ML-r2SCAN on a learned potential's paths predicts that diffusion of interstitial magnesium in magnesium aluminium oxide (P3m1, trigonal) (ion charge: 2, path: the easiest) has a migration energy of 0.88 eV. ML-r2SCAN+rVV10 predicts that amorphous In$_{21.7}$Ga$_{15}$Ge$_{2.8}$O$_{60.6}$ (remark: a learned potential made the glass) has an E$_{form}$ of -1.86 eV per atom. ML-DFT (r2SCAN) gives amorphous GeTeSe (atomic ratio Ge:Te:Se = 38:21:41) (remark: a learned potential made the glass) a total dielectric constant (electronic + ionic) of 15.0. ML-DFT (r2SCAN) predicts that Ni$_{2}$W$_{3}$O$_{8}$ (P6$_{3}$mc, hexagonal) has a high-frequency dielectric constant ε$_{∞}$ of 6.44. ML-DFT (r2SCAN) predicts that TiTaSbO$_{6}$ (Cc, monoclinic) has a formation enthalpy of -2.69 eV per atom. ML-r2SCAN+rVV10 gives Sr$_{22}$Zn$_{2}$Ag$_{33}$ (Cmmm, orthorhombic) a free-carrier plasma frequency of 2.76 eV. ML-r2SCAN+rVV10 with HSE06 band edges gives Fm-3m Al(100) on F-43m AgI(100), fit 2 (remark: this method failed a lab check) a φ$_{Bn}$ of 1.23 eV. an ML model of the study of a defect (r2SCAN, against HSE06's band edges) gives Cl$_\text{i}$ in B$_{2}$O$_{2}$S (P6$_{3}$/mcm, hexagonal) (remark: further charges may be stable) an E$_{f}$(defect) at E$_{F}$ = (E$_{V}$ + E$_{C}$)/2 for the most favorable chemical potentials of 2.42 eV.